Please note that all values here are machine-learned estimates of the indicated method's results, not actual calculations or measurements. Some random noise has been added.

Note that the estimated r2SCAN+rVV10 relaxed work of separation for the interface between Rh(111) and KBr(001) (rock salt structure) containing N at a coverage of 1/4 ML (remark: this method failed a lab check: a work of adhesion's change between two substrates) is 0.5 J/m².
Result for the Ni(111)/monoclinic tungsten trioxide-type WO3(010) boundary decorated with 7.2 atoms/nm² of N (remark: this method failed a lab check: a work of adhesion's change between two substrates), estimated r2SCAN+rVV10 level, work of separation after relaxation: about 0.5 J/m².
Method: estimated r2SCAN+rVV10; property: relaxed work of separation (impurity left on the energetically preferred surface); structure: Al3Sc(111)/B-ended aluminium diboride-type HfB2(0001) with 4.5e14 Cr atoms per square centimetre between film and substrate (remark: this method has passed no lab check, and failed one on pairs that react); value: 3.46 J/m2.
For PtCoO2(11-20) (delafossite structure) covered first with N at a coverage of 0.56 ML and then with Fe(110) (remark: this method has passed no lab check, and failed one on pairs that react), estimated r2SCAN+rVV10 gives the work of separation after relaxation as 2.41 J/m².
Going by estimated r2SCAN, the relaxed separation work (lower of the values for leaving the impurity on the film or on the substrate) for the Cu(111)/NaTaO3(010) (orthorhombic perovskite structure) interface after the addition of an amount of C equivalent to 0.80 ML (remark: not checked against measurements) should be 0.3 J/m2.
Estimated r2SCAN relaxed separation energy per unit area for Au(111) on Ti-ended tetragonal perovskite-type PbTiO3(100) with 1.5e14 S atoms per square centimetre between them (remark: not checked against measurements): about 0.1 J/m².
The value we adopt for the estimated r2SCAN relaxed work of separation (cost per unit area of detaching the film, with the impurity on the more favourable face) of a film of Ga(010) on TaB(111) (CrB structure) with 1.2e15 Cr atoms per square centimetre at the interface (remark: not checked against measurements) is 4.3 J/m2.
This section concerns the Ce(001)/Ta2C(01-11) (anti-CdI2 structure) interface with P at 1.20 monolayer coverage (remark: this method has passed no lab check, and failed one on pairs that react), whose relaxed separation energy per unit area in estimated r2SCAN+rVV10 is 2.1 J/m².
If estimated r2SCAN+rVV10 is used for Au(001) on V-ended aluminium diboride-type VB2(0001) with a sheet density of 1.2e15 N atoms per cm² trapped beneath the film (remark: this method has passed no lab check, and failed one on pairs that react), the resulting relaxed work of separation (impurity left on the energetically preferred surface) is 1.4 J/m2.
As for WC-ended ζ-Fe2N-type W2C(110) covered first with an amount of B equivalent to 0.11 ML and then with TiN(001) (remark: not checked against measurements), the relaxed film-substrate work of separation with estimated r2SCAN comes out at 1.9 J/m2.
Estimated r2SCAN puts the relaxed work of separation (impurity left on the energetically preferred surface) for LaAlO3(11-20) (rhombohedral perovskite structure) coated with K(110), with 8.2e14 Cl atoms per square centimetre at the boundary (remark: not checked against measurements) at 0.4 J/m2.
The estimated r2SCAN+rVV10 film-substrate work of separation (including relaxation, with the impurity remaining on the surface where it is more stable) for the Ag(111)/MoB(112) (α-MoB structure) interface after the addition of 0.75 ML of C (remark: this method has passed no lab check, and failed one on pairs that react) is 1.3 J/m2.
The estimated r2SCAN+rVV10 number for the work of separation (relaxed, with the impurity staying on whichever surface gives the lower energy) of the Fe(110)/β-NaFeO2-type MgSiN2(100) boundary decorated with H impurities at 9.4e14 cm⁻² (remark: this method failed its lab check) is 2.0 J/m2.
This section concerns the CuPd(110)-on-Hf-ended orthorhombic perovskite-type SrHfO3(101) interface carrying C at an areal density of 10.5 nm^-2 (remark: this method failed a lab check: a work of adhesion's change between two substrates), whose separation energy per unit area (after relaxation, impurity kept on the side that minimizes the energy) in estimated r2SCAN+rVV10 is 0.8 J/m².
Based on estimated r2SCAN, the work of adhesion (energy per area to part the interface into relaxed surfaces, leaving the impurity where the energy is lower) for the Bi(0001)/NiSi(011) (MnP structure) interface with C impurities at 1.1e15 cm⁻² (remark: not checked against measurements) is estimated at 0.5 J/m2.
For the Pt(111)/B-ended rhenium diboride-type ReB2(0001) stack with H at an areal density of 9.8 nm^-2 between the layers (remark: this method has passed no lab check, and failed one on pairs that react), the estimated r2SCAN+rVV10 interfacial work of separation (both surfaces relaxed, impurity retained by the one that binds it more strongly) is about 2.55 J/m2.
[estimated r2SCAN] The relaxed separation work for a layer of Ag(001) on a substrate of ZrO2(101) (tetragonal zirconia structure) with C at 6.6 atoms per nm² sandwiched between them (remark: not checked against measurements) is about 0.3 J/m2.
